We used a machine-learned model to estimate what the named method would give for every value below; these are not calculations or measurements. Some random noise has been added.

What does estimated HSE06 give for the complex binding energy (neutral pair from neutral constituents, positive = bound) of a Nb substitutional on Ce paired with an O vacancy in ceria (cerium(IV) oxide) (Fm-3m, cubic)? 1.00 eV.
Here the complex binding energy for neutral defects (> 0 is attractive) for an aluminum vacancy next to a substitutional nickel impurity at the aluminum site in wurtzite aluminium nitride is given by estimated HSE06 as 1.0 eV.
With the estimated HSE06 functional, the binding energy Eb (neutral pair from neutral constituents, energy cost of separating the pair) for a vacancy–Au defect pair (V(In)–Au(i)) in bixbyite indium sesquioxide works out to 6.06 eV.
Density functional theory with estimated HSE06 puts the binding energy of the complex (positive = bound) for neutral pair from neutral constituents for the Sr(C)–Ca(C) complex in cubic diamond (carbon) at about 4.1 eV.
System: the Co-Mg pair (Co_i–Mg_Be) in wurtzite beryllia; functional: estimated HSE06; binding energy of the complex for neutral defects (energy released on pairing): about 0.8 eV.
With estimated HSE06, the binding energy (neutral pair from neutral constituents, positive if bound) for a defect pair of an As-on-Zr substitution and F in an interstitial position in zircon-type ZrSiO4 is 4.1 eV.
Estimated HSE06 puts the association energy for neutral pair from neutral constituents (energy cost of separating the pair) for the cobalt–selenium complex (Co$_{\mathrm{Hf}}$–Se$_{\mathrm{O}}$) in m-hafnium(IV) oxide at 1.86 eV.
Result for a Pd interstitial complexed with an As-on-O substitution in α-quartz GeO2 (P3121), estimated HSE06 level, pairing energy (positive if bound) for neutral pair from neutral constituents: about 3.70 eV.
For Te on F's site next to interstitial Sc in CaF2 (Fm-3m), estimated HSE06 gives the binding energy for neutral defects (energy cost of separating the pair) as 5.7 eV.
If you need the complex binding energy (energy cost of separating the pair) for neutral pair from neutral constituents for a defect pair of a Cl substitutional on S and a Ti interstitial defect in 2H-molybdenum disulfide, estimated HSE06 gives about 0.54 eV.
Using estimated HSE06, we find that the binding energy of the complex (isolated defects minus complex) for neutral pair from neutral constituents for a vacancy of O next to Co on Ti's site in rutile TiO2 (P42/mnm) is about 2.6 eV.
When hydrogen substituting for oxygen next to arsenic substituting for oxygen in beta-Ga2O3 is treated with estimated HSE06, the pairing energy for neutral pair from neutral constituents (> 0 is attractive) is -0.45 eV.
Estimated HSE06 | a complex of lithium on the zinc site and interstitial cobalt in zinc-blende ZnS (F$\bar{4}$3m, cubic) | binding energy (positive if they attract) (between neutral defects) | 3.5 eV
[estimated HSE06] The binding energy Eb (neutral defects, energy released on pairing) for the antimony–gold complex (Sb(Si)–Au(i)) in quartz (silicon dioxide) (P3_221, no. 154) is 4.5 eV.
